Throughout this document, values are a machine-learned model's estimates of what the named functional would produce, not calculations or measurements. Some random noise has been added.

What does ML-HSE06 give for the binding energy of the added interstitial of one H atom in an interstitial position bound to a dopant-vacancy complex of composition In3V in Si (remark: all defects neutral)? 2.0 eV.
The ML-HSE06 functional places the pair binding energy (neutral charge states, negative if unbound) for interstitial Mo adjacent to the Pd_Ge substitutional defect in Ge at 1.7 eV.
For the As2In2V complex in Si (remark: all defects neutral), we find the ML-HSE06 total cluster binding energy to be 6.35 eV.
Question: For a defect pair in Si with interstitial Au next to a single Ga atom replacing Si, what is the defect-pair binding energy (all species neutral, positive for attraction) in ML-HSE06? Answer: 0.9 eV.
The predicted pairing energy (isolated neutral defects minus neutral pair, positive if bound) for Zr occupying one Ge site and the H_i defect on neighbouring sites in SiGe, using ML-HSE06, is 1.7 eV.
